Machine-learning estimates, not calculations

We ran estimated r²SCAN+rVV10 on Fm-3m Ag(100) on P63/mmc Cd(0001) and found that its W_sep is 1.66 J/m^2.
We ran estimated r²SCAN+rVV10 on the YRh2(111)/thulium(0001) interface and found that its W_sep is 3.4 J/m^2.
When the diiron boride (001)/Hf3Ge2(100) interface is calculated with estimated r²SCAN+rVV10, the W_sep is 4.12 J/m^2.
When the Mo3B2(100)/lead(111) interface is calculated with estimated r²SCAN+rVV10, the W_sep is 2.39 J/m^2.